Estimated by a model fitted to DFT

[estimated r²SCAN+rVV10] P4/mmm NbIr(101) on Pnna BiTaO4(010) (remark: this method failed a lab check: work of separation): interface separation energy = 2 J/m^2
[estimated r²SCAN+rVV10] film of orthorhombic V3B4(001) on D03-ordered triiron aluminide (111): interface separation energy = 5.4 J/m^2
[estimated r²SCAN+rVV10] film of tetragonal copper zinc germanium sulfide (110) on tetragonal zinc germanium phosphide (110): interface separation energy = 0.9 J/m^2
[estimated r²SCAN+rVV10] Pmmn Cu3Ge(001) on Fm-3m GeTe(100) (remark: this method failed a lab check: work of separation): interface separation energy = 1.3 J/m^2
[estimated r²SCAN+rVV10] film of cubic vanadium dihydride (111) on α-W(110): interface separation energy = 4.6 J/m^2
[estimated r²SCAN+rVV10] film of orthorhombic Rb2P3(111) on cubic cadmium sulfide (100): interface separation energy = 0.6 J/m^2
[estimated r²SCAN+rVV10] film of cubic PtSn2(110) on monoclinic hafnium trisulfide (001) (remark: this method failed a lab check: work of separation): interface separation energy = 0.4 J/m^2
[estimated r²SCAN+rVV10] film of cubic Nb3Pt(110) on hexagonal tungsten carbide (11-20): interface separation energy = 5.1 J/m^2
[estimated r²SCAN+rVV10] film of tetragonal Ba2Nb5O9(001) on trirutile magnesium antimonate (001) (remark: this method failed a lab check: work of separation): interface separation energy = 2.9 J/m^2
[estimated r²SCAN+rVV10] film of orthorhombic Ru5Si3(100) on orthorhombic distrontium silicide (001) (remark: this method failed a lab check: work of separation): interface separation energy = 2.5 J/m^2
[estimated r²SCAN+rVV10] P42/mnm MoO2(101) on Pm-3m VTc(111): interface separation energy = 3.8 J/m^2
[estimated r²SCAN+rVV10] P6/mmm ScB2(0001) on P63mc BeO(0001)A (remark: this method failed a lab check: work of separation): interface separation energy = 3 J/m^2
[estimated r²SCAN+rVV10] lanthanum gallate (100) (orthorhombic perovskite type) with a vanadium(110) overlayer (remark: this method failed a lab check: a work of adhesion's change between two substrates): work of interfacial separation per unit area = 3.2 J/m^2
[estimated r²SCAN+rVV10] Pm-3m CuAu3(111) on P4/nmm NdOCl(001) (remark: this method failed a lab check: work of separation): interface separation energy = 0.4 J/m^2
[estimated r²SCAN+rVV10] CuAu(101) on WO3(010) (monoclinic tungsten trioxide structure) (remark: this method failed a lab check: a work of adhesion's change between two substrates): work of interfacial separation per unit area = 0.5 J/m^2
[estimated r²SCAN+rVV10] C2/m CoGe(001) on Fd-3m Si(111) (remark: this method failed a lab check: work of separation): interface separation energy = 3.4 J/m^2
[estimated r²SCAN+rVV10] film of cubic calcium fluoride (110) on cubic germanium telluride (100): interface separation energy = 0.3 J/m^2
[estimated r²SCAN+rVV10] film of orthorhombic BaPd(111) on orthorhombic BaCu2S2(100) (remark: this method failed a lab check: work of separation): interface separation energy = 1.8 J/m^2
[estimated r²SCAN+rVV10] film of rhombohedral KPrS2(10-14) on stannite-type Cu2CdSnTe4(001): interface separation energy = 0.6 J/m^2
[estimated r²SCAN+rVV10] magnesium carbonate (10−14) (calcite type) with a rhodium(001) overlayer (remark: this method failed a lab check: a work of adhesion's change between two substrates): work of interfacial separation per unit area = 0.7 J/m^2
[estimated r²SCAN+rVV10] film of tetragonal FeNi(100) on hexagonal Nb3Se4(10-10): interface separation energy = 2.1 J/m^2
[estimated r²SCAN+rVV10] film of cubic lanthanum tristannide (111) on rhombohedral antimony telluride (0001) (remark: this method failed a lab check: work of separation): interface separation energy = 0.6 J/m^2
[estimated r²SCAN+rVV10] film of cubic YIr2(111) on tetragonal dinickel boride (110): interface separation energy = 3.9 J/m^2
[estimated r²SCAN+rVV10] film of tetragonal InGaP2(112) [zincblende (110)] on cubic cesium lead bromide (110): interface separation energy = 0.5 J/m^2